A fitted model's guesses for possibly hypothetical materials

compound, space group, theory, E_f [eV/atom]
CaTmAu2, Fm-3m, ML-DFT-r2SCAN, -0.89